These calculated values have been blurred a little, so none is exact

Within approximate r2SCAN, interstitial H in the -1 charge state in monoclinic ZrO2 is found to have a migration energy (within the (1 0 0) plane) of 1.36 eV.